# Properties predicted by machine learning for materials that may not exist

| Crystal | Symmetry | Method | Hole mass [m_e] |
|---|---|---|---|
| CdAl2Br8 | C2/m | ML-r²SCAN+rVV10 | 3.4 |
| CuNi(IO3)4 | No. 14 | ML-r²SCAN+rVV10 | 15.5 |
| C2H8Br2N4NiS2 | No. 9 | ML-r²SCAN+rVV10 | 5.7 |
| YGe5WN9 | No. 70 | ML-r2SCAN | 2.39 |
| Cs3YNp2Te6 | No. 12 | ML-r²SCAN+rVV10 | 1.16 |
| Ca(SbO)2(PO4)2·4H2O | P1 | ML-r²SCAN+U | 6.6 |
| Sr3Cu2O4Cl2 | I4/mmm | ML-r2SCAN | 0.53 |
| C15H17NO4 | No. 2 | ML-r²SCAN+rVV10 | 10.1 |
| C14H14F6N2O6S2 | No. 2 | ML-r²SCAN+rVV10 | 10.2 |
| K5LiIn2NHS5 | No. 2 | ML-r²SCAN+rVV10 | 9.3 |
| InNb6CCl18 | P1 | ML-r²SCAN+U+rVV10 | 9.6 |
| B4H14S2O6P2Zn2 | P21/c | ML-r²SCAN+rVV10 | 5.0 |